Estimates, from a fitted model

# ML-estimated linear thermal expansion coefficient [10⁻⁶/K]; ML-estimated thermal conductivity [W/mK]; ML-estimated Debye temperature [kelvin]; ML-estimated hardness [GPa]; ML-estimated ΔH_f [eV/at.]
iron bismuth sulfide FeBiS, 14.4, 3.19, 284, 3.12, -0.27
BiAsO3, 18.9, 1.26, 247, 2.29, -1.4
IK7O13Pb6, 23.3, 0.96, 202, 1.94, -1.4
Ti0.96Hf0.04 intermetallic, 8.4, 18.4, 381, 2.09, -0.03
europium holmium bromide Eu3Ho2Br15, 20.0, 0.98, 139, 0.97, -2.1
silver gold fluoride AgAuF5, 20.4, 1.33, 183, 1.97, -1.1
Ga2Fe3Si3O12, 5.7, 3.77, 622, 12.7, -2.4
FeAs2O6, 7.7, 8.4, 543, 7.3, -1.5
calcium lanthanum niobium oxide Ca2LaNbO6, 10.1, 1.91, 460, 6.8, -3.4
CrSiS4, 10.8, 3.74, 338, 4.00, -0.8
zinc magnesium oxide Zn1.9Mg0.1O, 13.2, 3.18, 331, 4.38, -1.1
monoclinic Ba2CoI2O2 (C2/m, no. 12), 19.0, 1.56, 179, 2.33, -2.2
barium neodymium tantalum oxide Ba2NdTaO6, 7.2, 1.98, 355, 6.4, -3.4
Ti0.9Nb0.1 intermetallic, 9.9, 12.1, 315, 2.95, -0.02
tetragonal iron gallium silicide FeGa0.75Si1.58 (P4/mmm, no. 123), 11.9, 10.3, 543, 7.4, -0.28
Cr1.25Sb0.75Te0.51Se2.49, 12.1, 1.13, 217, 2.40, -0.49
W0.61Ti0.39 intermetallic, 6.7, 41.0, 334, 6.9, -0.05
R-3m K0.95Cs0.05SbSe2, 27.5, 0.87, 160, 0.70, -0.73
BiI2.3F0.7, 27.2, 0.416, 115, 0.78, -0.8
manganese zirconium sulfide Mn2ZrS6, 11.9, 4.83, 305, 3.31, -1.1
Ga2TeS6, 14.3, 1.76, 232, 2.15, -0.50
palladium bromide PdBr4, 28.7, 1.69, 130, 0.85, -0.26
chromium silver telluride CrAgTe2, 11.4, 0.64, 143, 1.38, -0.32
Si0.99Ge0.01C, 2.5, 224, 1106, 29.4, -0.36